| Formula | Functional | Remark | Electron barrier from the first layer into the second [eV] |
|---|---|---|---|
| In0.75Ga0.25As/ZnTe on AlAs(001) | ML-HSE06+SOC | this method failed a lab check | 1.2 |